ML-r2SCAN+rVV10 gives Si2B6As (space group Ccce) an electron effective mass m* of 0.49 m0. ML-r2SCAN+rVV10 predicts that CsNaH$_{26}$C$_{24}$O$_{18}$ (space group C2/m) has an electron effective mass m* of 7.2 m0. ML-r2SCAN+rVV10 predicts that Be$_3$S$_3$Se$_5$ZnZr$_2$ (space group Cm) has an electron effective mass m* of 0.75 m0. ML-DFT (r2SCAN) predicts that Sr2GeO4 (space group P-3m1) has an electron effective mass m* of 0.44 m0. ML-DFT (r2SCAN) predicts that La4Sc2S3O6 (space group I4/m) has an electron effective mass m* of 1.13 m0. ML-DFT (r2SCAN) predicts that Ac$_3$F$_{15}$Ge$_2$Zn (space group I2$_1$2$_1$2$_1$) has an electron effective mass m* of 1.75 m0. ML-r2SCAN+rVV10 gives Br$_9$Fr$_3$Tm$_2$ (space group P-3m1) an electron effective mass m* of 1.28 m0. ML-DFT (r2SCAN) gives Al$_4$GeO$_8$ (space group P-1) an electron effective mass m* of 0.44 m0. ML-r2SCAN+U+rVV10 predicts that Ti2Mo3F17 (space group R3m) has an electron effective mass m* of 12.3 m0. ML-r2SCAN+rVV10 gives Cl$_6$Mg$_2$Sn (space group P-31m) an electron effective mass m* of 1.00 m0. ML-DFT (r2SCAN) predicts that Na$_2$P$_2$Ti (space group Ibam) has an electron effective mass m* of 1.60 m0. ML-DFT (r2SCAN) gives Na5TbW4O16 (space group I41/a) an electron effective mass m* of 4.9 m0. ML-r2SCAN+rVV10 gives K$_3$Sb$_2$Se$_6$Y (space group I-42m) an electron effective mass m* of 0.41 m0. ML-DFT (r2SCAN) predicts that AgK$_3$O$_{16}$Ta$_4$Zn$_4$ (space group R-3) has an electron effective mass m* of 0.69 m0. ML-r2SCAN+rVV10 gives Cs$_2$Po$_2$Zn (space group Ibam) an electron effective mass m* of 0.230 m0. ML-r2SCAN+rVV10 gives O$_5$Ra$_3$S$_2$Sn$_2$ (space group I4/mmm) an electron effective mass m* of 0.201 m0.